1. In0.1875Al0.8125As0.3125Sb0.6875/In0.625Al0.375As0.8125Sb0.1875 on GaSb(001): ML-HSE06 + SOC (remark: this method failed a lab check) valence band discontinuity ΔE_v (positive if higher in In0.1875Al0.8125As0.3125Sb0.6875) 0.09 eV
2. BiCuIn intermetallic (P-62m): ML-PBEsol + SOC ρ(300 K) 29.3 μΩ-cm
3. junction between Hg0.4375Cd0.5625Se0.8125Te0.1875 and Al0.6875Ga0.3125As0.125Sb0.875 on CdS(001): ML-HSE06 + SOC (remark: this method failed a lab check) conduction band discontinuity ΔE_c (positive if higher in Al0.6875Ga0.3125As0.125Sb0.875) 1.30 eV
4. Y5Si3 on SiGe(100): ML-r2SCAN interface energy E_int 0.11 J/m2
5. Ba9SrCa2 intermetallic (P4/mmm), neutral Ba vacancy, at the Ba-rich extreme: ML-r2SCAN defect formation enthalpy ΔH_f 0.78 eV
6. amorphous silicon calcium magnesium oxide (Ca/(Si+Ca+Mg) = 0.11, Mg/(Si+Ca+Mg) = 0.06): ML-r2SCAN+rVV10 (remark: a learned potential made the glass) gravimetric density 2.39 g/cc
7. C14H28N2O8 (P-1), (101) surface, from the bulk band edges: ML-HSE06 VBM depth below vacuum 6.87 eV
8. Mg4NiSb (Cmce): ML-r2SCAN B_0 52 GPa
9. tetragonal double perovskite GaSr2SbO6, substitutional Si on the Ga site: ML-HSE06 (remark: further charges may be stable) charge-state transition level (+1/0) referenced to the VBM 3.29 eV
10. lithium barium titanium selenide (Li2BaTiSe4) (I-42m), (1 0 0) face: ML-r2SCAN+rVV10 surface energy γ 0.46 J/m2
11. BiSmGe2O7 (P2_1/c), neutral O vacancy, at the O-rich extreme: ML-HSE06 defect formation enthalpy ΔH_f 3.17 eV
12. silver chromium fluoride (Ag5Cr2F12) (C2/m): ML-r2SCAN+U (remark: without LO-TO splitting) highest optical phonon frequency at Γ 559 1/cm
13. amorphous ZrBiHfOx (Zr:Bi:Hf = 71:20:9): ML-r2SCAN with HSE06's shift (remark: a learned potential made the glass; this method failed a lab check) predicted Tauc optical gap 4.21 eV
14. Rh(110)/ML MoTe2 contact: ML-r2SCAN+rVV10 with HSE06 band edges (remark: this method failed a lab check) Schottky barrier to the conduction band 0.76 eV
15. Be2TeS (I-42m): ML-r2SCAN κ_L (avg., isotopically pure, 300 K, r2SCAN-BTE) 43 W/(m·K)
16. CsSeCl3 (Pc): ML-r2SCAN+rVV10 predicted bandgap 2.16 eV
17. Fe3Pd2 intermetallic (I4/mmm), (0 0 1) face: ML-r2SCAN workfunction 4.51 eV
18. SnNiMn3SrBa3Ge3 (Amm2): ML-r2SCAN (remark: without LO-TO splitting) highest optical phonon frequency at Γ 242 1/cm
19. C8H30N4O24Sc2 (P6_3/mmc): ML-r2SCAN+rVV10 m_h* 10.0 m_0
20. manganese gallium rhodium oxide (MnGaRhO4) (Cmcm): ML-HSE06 predicted bandgap 2.15 eV
21. V2SeO8 (Cm), interstitial vanadium, under the most favorable growth conditions for the defect: ML-r2SCAN with HSE06 band edges (remark: further charges may be stable) energy of defect formation with the Fermi level at the gap centre 0.60 eV
22. ZrSi2(021) with a Mg(0001) overlayer: ML-r2SCAN+rVV10 (remark: this method failed a lab check) work of separation 1.74 J/m2
23. ZnGaPS (R3m), Cr on Ga's site: an ML model of the study of a defect (r2SCAN, against HSE06's band edges) (remark: further charges may be stable) energy of formation of the defect with the Fermi energy at the gap centre, in the growth limit that favours it 1.39 eV
24. amorphous SiO2/HfO2 with an oxide layer of 75% Ga and 25% Y: ML-r2SCAN (remark: a learned potential made the glass; this method failed a lab check; the HfO2 is largely crystalline) gate threshold voltage shift -0.034 V